Surrogate-model predictions

## I-43d yttrium sesquicarbide (100) on I4/mmm diplatinum silicide (112)
ML-predicted r2SCAN+rVV10 results
work of separation: 2.6 J/m²

## Pnma platinum silicide (100) on Fm-3m yttrium antimonide (100)
ML-predicted r2SCAN+rVV10 results
work of separation: 1.5 J/m²

## zirconium(0001)/fluorite-structured ceria(111)
ML-predicted r2SCAN+rVV10 results
remark: this method failed a lab check: a work of adhesion's change between two substrates
work of separation: 3.4 J/m²

## R-3c neodymium aluminate (0001) on P-6m2 indium monoselenide (0001)
ML-predicted r2SCAN+rVV10 results
work of separation: 0.4 J/m²

## P63/mmc Nb2AlC(0001) on R-3m SrCN2(11-20)
ML-predicted r2SCAN+rVV10 results
remark: this method failed a lab check: work of separation
work of separation: 1.3 J/m²

## Fm-3m manganese selenide (100) on R-3m NaTmS2(10-14)
ML-predicted r2SCAN+rVV10 results
work of separation: 1.2 J/m²

## Fd-3m germanium(110) on I-42d magnesium germanium phosphide (101)
ML-predicted r2SCAN+rVV10 results
work of separation: 1.2 J/m²

## R-3m LiPb(11-20) on Fm-3m copper(100)
ML-predicted r2SCAN+rVV10 results
work of separation: 1.9 J/m²

## AgMg(110)/TaN-terminated ε-Fe2N-structured ditantalum nitride (10−11)
ML-predicted r2SCAN+rVV10 results
remark: this method has passed no lab check, and failed one on pairs that react
work of separation: 2 J/m²

## P-3m1 SiTe2(0001) on P3221 CaIr2P2(0001)
ML-predicted r2SCAN+rVV10 results
remark: this method failed a lab check: work of separation
work of separation: 1.3 J/m²

## Im-3m niobium(110) on R-3c Zr3O(0001)
ML-predicted r2SCAN+rVV10 results
work of separation: 4.3 J/m²

## Fm-3m titanium nitride (100) on I4/mmm Gd2BiO2(101)
ML-predicted r2SCAN+rVV10 results
work of separation: 1.2 J/m²

## C2/m Ni3Sn4(001) on Fm-3m iridium(100)
ML-predicted r2SCAN+rVV10 results
work of separation: 4 J/m²

## Pm-3n niobium-tin(111) on Pnma BiCuS2(001)
ML-predicted r2SCAN+rVV10 results
remark: this method failed a lab check: work of separation
work of separation: 3.1 J/m²

## P21/m HfS3(001) on R-3m RbLaO2(10-14)
ML-predicted r2SCAN+rVV10 results
work of separation: 0.5 J/m²

## Pm-3m lanthanum tristannide (110) on P3221 silica(10-11)
ML-predicted r2SCAN+rVV10 results
remark: this method failed a lab check: work of separation
work of separation: 2.3 J/m²